Learned estimates of DFT results for known or invented materials

Bi3Zn2Mg4S14O7 [P-3m1] was studied in ML-hybrid DFT (HSE06), where its estimated band gap Eg equals 0.0 eV.
Within ML-hybrid DFT (HSE06), CaAl3(PO2)F12 [C2/m] is found to have an estimated band gap Eg of 8.1 eV.
YSb3Te6 [R3m] was studied in ML-hybrid DFT (HSE06), where its estimated band gap Eg equals 0.8 eV.
Within ML-hybrid DFT (HSE06), NiBaC3 [C2/m] is found to have an estimated band gap Eg of 1.0 eV.
ZrGaCsSe4 [C2/m] was studied in ML-hybrid DFT (HSE06), where its estimated band gap Eg equals 1.6 eV.
CsScC2O6 [C2/c] was studied in ML-hybrid DFT (HSE06), where its estimated band gap Eg equals 5.5 eV.
CaFeO4B [Ccc2] was studied in ML-DD-r2SCANH with spin-orbit coupling, where its estimated band gap Eg equals 5.5 eV.
AlMg5B2PN8 [Pmn21] was studied in ML-GW (G0W0 from r2SCAN), where its estimated band gap Eg equals 4.9 eV.
KLi7O8 [P-3m1] was studied in ML-hybrid DFT (HSE06), where its estimated band gap Eg equals 4.2 eV.
CdBaW2O8 [C2/m] was studied in ML-PBE0, where its estimated band gap Eg equals 6.4 eV.
Within ML-hybrid DFT (HSE06), La4GeSi5O18 [Pm] is found to have an estimated band gap Eg of 6.5 eV.
Within ML-hybrid DFT (HSE06), SnPt2SrGe [P4/nmm] is found to have an estimated band gap Eg of 0.0 eV.
LaCuS2 [Pm-3m] was studied in ML-hybrid DFT (HSE06), where its estimated band gap Eg equals 1.4 eV.
Within ML-hybrid DFT (HSE06), AlAgCl5 [C2/c] is found to have an estimated band gap Eg of 1.4 eV.
Within ML-hybrid DFT (HSE06), In2Zn2O5 [P2221] is found to have an estimated band gap Eg of 2.4 eV.
Within ML-hybrid DFT (HSE06), VZrO3 [Pnma] is found to have an estimated band gap Eg of 2.3 eV.
Within ML-hybrid DFT (HSE06), PuGdBa2O6 [Fm-3m] is found to have an estimated band gap Eg of 3.2 eV.
C21H17AsO [P21] was studied in ML-hybrid DFT (HSE06), where its estimated band gap Eg equals 3.7 eV.
Within ML-hybrid DFT (HSE06), Y4As2Se3 [Cc] is found to have an estimated band gap Eg of 0.9 eV.
Within ML-hybrid DFT (HSE06), AgMnF6 [P-1] is found to have an estimated band gap Eg of 2.4 eV.
Within ML-hybrid DFT (HSE06), HfHCl3 [Ima2] is found to have an estimated band gap Eg of 5.0 eV.
Within ML-hybrid DFT (HSE06), Fe4SbN3 [Pm] is found to have an estimated band gap Eg of 0.0 eV.
Within ML-GW (G0W0 from r2SCAN), SrMg4O5 [C2/m] is found to have an estimated band gap Eg of 6.6 eV.
Lu2SrSi3O10 [I4mm] was studied in ML-hybrid DFT (HSE06), where its estimated band gap Eg equals 6.1 eV.